Learned estimates of DFT results for real and hypothetical materials:

We ran ML-r2SCAN on the (110) surface of FePd15Sn4 (P4/mmm) and found that its surface energy is 1.59 J/m².

When a (11-20)-oriented ordered Al0.5Ga0.5Au surface (P63/mmc) is calculated with ML-r2SCAN, the surface energy is 0.96 J/m².

When the (100) surface of AsTeN9 (P21/c) is calculated with ML-r2SCAN+rVV10, the surface energy is 0.18 J/m².

When a (114)-oriented CaPdAu5 surface (I-4m2) is calculated with ML-PBEsol, the surface energy is 1.06 J/m².

When a (01-18)-oriented Zr2Ta3Sb surface (R-3m) is calculated with ML-LDA, the surface energy is 2.10 J/m².

When a (101)-oriented W7Se10S12 surface (P1) is calculated with ML-r2SCAN, the surface energy is 0.43 J/m².

When the (010) surface of C3O6N8 (P21212) is calculated with ML-r2SCAN+rVV10, the surface energy is 0.13 J/m².

When a (10-2)-oriented Ba6Rh3Pd surface (P21/m) is calculated with ML-r2SCAN, the surface energy is 0.39 J/m².

When a (20-1)-oriented Sc2I2Cl surface (C2/m) is calculated with ML-r2SCAN+rVV10, the surface energy is 0.13 J/m².

We ran ML-r2SCAN on a (321)-oriented ordered Ga0.1Al0.9 surface (I-4) and found that its surface energy is 0.94 J/m².

When a (112)-oriented Zr6ReFe surface (I4/mmm) is calculated with ML-r2SCAN, the surface energy is 1.87 J/m².

When a (001)-oriented surface of magnesium wolframate (MgWO4) (Pbca) is calculated with ML-r2SCAN, the surface energy is 0.70 J/m².

When a (211)-oriented Mg17In12 surface (I-43m) is calculated with ML-r2SCAN, the surface energy is 0.59 J/m².

When a (010)-oriented NiSc3O6 surface (P-1) is calculated with ML-r2SCAN, the surface energy is 1.20 J/m².

We ran ML-r2SCAN on a (11-23)-oriented surface of terbium(III) phosphate (TbPO4) (P6222) and found that its surface energy is 0.97 J/m².

When the (010) surface of Sc5Pt2Al4 (Pbam) is calculated with ML-r2SCAN, the surface energy is 1.63 J/m².